Values estimated by a neural network:

monoclinic MnTi4Se8 (C2/m), (201) face
functional: ML-RPBE
E_ads(H) from RPBE: 0.52 eV